Estimates from a network trained on simulations for known or invented materials (not first-principles results):

crystal; method; remark; conduction band offset of the second layer with respect to the first layer [eV]
β-Al0.5In0.25Ga1.25O3/β-Al1.25Ga0.75O3 on β-Al1.25Ga0.75O3(−201); an ML model of a dielectric-dependent hybrid + spin-orbit coupling; this method failed a lab check; 0.90
PbTiO3/LaAlxSc1−xO3 (x = 0.25) interface grown on KTaO3(001); an ML model of a dielectric-dependent hybrid + spin-orbit coupling; this method failed a lab check; 2.87
NaTa0.5Sb0.5O3/NaSbO3 on AgNbO3(001); an ML model of a dielectric-dependent hybrid + spin-orbit coupling; this method failed a lab check; -2.18
β-(InxGa1−x)2O3 (x = 0.125)/β-(AlxGa1−x)2O3 (x = 0.625) interface grown on β-Al0.5Ga1.5O3(−201); an ML model of a dielectric-dependent hybrid + spin-orbit coupling; this method failed a lab check; 1.14
NaSbO3/LaAlO3 interface grown on PrScO3(001); an ML model of a dielectric-dependent hybrid + spin-orbit coupling; this method failed a lab check; 2.95
β-Al1.25In0.5Ga0.25O3/β-AlxIn1−xGaO3 (x = 0.75) interface grown on β-AlGaO3(010); an ML model of a dielectric-dependent hybrid + spin-orbit coupling; this method failed a lab check; 0.18
KxAg1−xNbO3 (x = 0.5)/KTaxNb1−xO3 (x = 0.5) interface grown on CaHfO3(001); an ML model of a dielectric-dependent hybrid + spin-orbit coupling; this method failed a lab check; 0.20
β-Al1.25Ga0.75O3/β-In0.25Ga1.75O3 on β-Al1.25Ga0.75O3(001); an ML model of a dielectric-dependent hybrid + spin-orbit coupling; this method failed a lab check; -1.47
LaScO3/PbSnxTi1−xO3 (x = 0.5) interface grown on LaScO3(001); an ML model of a dielectric-dependent hybrid + spin-orbit coupling; this method failed a lab check; -2.20
BiAlxY1−xO3 (x = 0.25)/LaYO3 interface grown on K0.5Na0.5TaO3(001); an ML model of a dielectric-dependent hybrid + spin-orbit coupling; this method failed a lab check; 2.44
KxNa1−xTaO3 (x = 0.5)/SrHfxSn1−xO3 (x = 0.5) interface grown on GdScO3(001); an ML model of a dielectric-dependent hybrid + spin-orbit coupling; this method failed a lab check; 2.63
PbHfO3/SrSnO3 interface grown on KNbO3(001); an ML model of a dielectric-dependent hybrid + spin-orbit coupling; this method failed a lab check; 0.01
SrxPb1−xSnO3 (x = 0.5)/SrZrO3 interface grown on NdGaO3(001); an ML model of a dielectric-dependent hybrid + spin-orbit coupling; this method failed a lab check; 1.43
β-Al1.5In0.25Ga0.25O3/β-AlInxGa1−xO3 (x = 0.25) interface grown on β-Al0.5Ga1.5O3(010); an ML model of a dielectric-dependent hybrid + spin-orbit coupling; this method failed a lab check; -0.37
PbZrxTi1−xO3 (x = 0.5)/KTaO3 interface grown on NaTa0.25Sb0.75O3(001); an ML model of a dielectric-dependent hybrid + spin-orbit coupling; this method failed a lab check; -0.47
CaZrO3/YScO3 interface grown on SrTiO3(001); an ML model of a dielectric-dependent hybrid + spin-orbit coupling; this method failed a lab check; 1.10